Formula & Symmetry & Functional & Absorption of a small sphere in water (700 to 1350 nm) [μm²/μm³] \\
\hline
Ni5SiTe5 & C2/m & ML-r2SCAN+rVV10 & 5.46 \\